A fitted model's guesses for materials that may not exist

According to ML-r²SCAN+rVV10 shifted to the HSE06 gap, ZnRbBr3 in C2/c has a long-wavelength refractive-index anisotropy of 0.03.